Estimated by a model fitted to DFT

ML-predicted HSE06 run on hexagonal La2O3, F atom at an interstitial site beside substitutional C on the O sublattice finished: binding energy for all-neutral constituents = 3.18 eV
ML-estimated HSE06 run on hafnon (HfSiO4), manganese at a silicon site paired with interstitial hafnium finished: binding energy (positive if they attract) (Mn_Si(-1) + Hf_i(+2) → Mn_Si–Hf_i(+1)) = 4.07 eV
estimated DFT-HSE06 run on 3C-silicon carbide, pair made of an interstitial vanadium atom and a carbon antisite on the silicon site finished: binding energy for C(Si)[0] + vanadium(i)[3+] ⇌ (C(Si)-vanadium(i))[3+] (positive = bound) = 1.91 eV
ML-predicted HSE06 run on bulk 2H-WSe2, La in place of one W atom paired with substitutional Zr on the W sublattice finished: energy lowering upon pairing, La_W(+1) + Zr_W(0) → La_W–Zr_W(+1) = 0.94 eV